Estimated by a model fitted to DFT

Task: estimate the ML-estimated r²SCAN+rVV10 result for P63/mmc Ti2InN(0001) on Immm K2PtS2(011) (remark: this method failed a lab check: work of separation).
Answer: ideal work of separation 2.09 J/m^2